Learned estimates of DFT results for real and hypothetical materials (not first-principles results):

Calculations on Cu₂Fe₄Zn₃Be₃ [Cmmm, No. 65] with ML-DFT-r2SCAN yield a shear modulus of 68 GPa.
With ML-DFT-r2SCAN, we obtain for the a-ZrO₂/Bi₃Sc interface (remark: a learned potential made the glass; this method failed a lab check) an effective work function of 3.77 eV.
Calculations on an orthorhombic RuP₂(101)/orthorhombic GeAsSe(001) heterostructure, fit 2 with ML-r2SCAN+rVV10 with HSE06 band edges yield a valence offset (film less substrate) of 0.84 eV.
With ML-r2SCAN with HSE06's shift, we obtain for non-crystalline Ga₀.₅₅P₀.₄₅O₁.₃₂₃N₀.₄₁₈ (remark: a learned potential made the glass; this method failed a lab check) a predicted Tauc gap of 4.53 eV.
Calculations on the Mg–AlGaN₂(0001) interface with ML-r2SCAN with HSE06 band edges (remark: this method failed a lab check) yield an electron barrier of 1.17 eV.
With ML-r2SCAN with hybrid band edges, we obtain for InAlAs₂ with an a-Dy₀.₆Al₀.₄O₁.₅ overlayer (remark: a learned potential made the glass; this method failed a lab check; 4f levels left out) an electron barrier of 1.85 eV.
Calculations on NiSc₂Sb [Cmcm, No. 63] with ML-DFT-r2SCAN yield a plasma frequency of 2.75 eV.
With ML-r2SCAN and r2SCAN+rVV10, we obtain for Sc₂CaTe₄ [P2/m, No. 10] an electronic permittivity of 8.8.